Surrogate-model predictions

| Compound | Functional | Remark | W_sep [J m-2] |
|---|---|---|---|
| Fm-3m LaS(100) on P-3m1 PtTe2(0001) | ML-predicted r²SCAN+rVV10 | - | 1.07 |
| NbPd3(101) (I4/mmm)/TaN(100) (Fm-3m) junction | ML-predicted r²SCAN+rVV10 | - | 3.15 |
| GeSe(001) (Pnma)/Sr3V2O8(01-12) (R-3m) junction | ML-predicted r²SCAN+rVV10 | - | 0.45 |
| Ca(001)/olivine-structured BeAl2O4(100) | ML-predicted r²SCAN+rVV10 | this method failed a lab check: a work of adhesion's change between two substrates | 1.81 |
| ZrGe2(010) (Cmcm)/K2HgO2(001) (I4/mmm) junction | ML-predicted r²SCAN+rVV10 | this method failed a lab check: work of separation | 2.68 |
| I4/mmm VNi3(001) on Pm-3m ThTe(100) | ML-predicted r²SCAN+rVV10 | - | 4.21 |
| RuAl(100) (Pm-3m)/Sr2NI(10-14) (R-3m) junction | ML-predicted r²SCAN+rVV10 | this method failed a lab check: work of separation | 2.06 |
| Pb(111) (Fm-3m)/MoB2(10-14) (R-3m) junction | ML-predicted r²SCAN+rVV10 | - | 1.85 |
| P6/mmm SrPd5(10-10) on R-3m B6O(10-11) | ML-predicted r²SCAN+rVV10 | this method failed a lab check: work of separation | 3.05 |
| I41/amd WB(001) on Fm-3m LaSb(100) | ML-predicted r²SCAN+rVV10 | - | 1.8 |
| Fm-3m YH2(111) on P63/mmc WSe2(0001) | ML-predicted r²SCAN+rVV10 | this method failed a lab check: work of separation | 0.62 |
| ZnGa2O4(110) (Fd-3m)/B6P(10-11) (R-3m) junction | ML-predicted r²SCAN+rVV10 | - | 2.23 |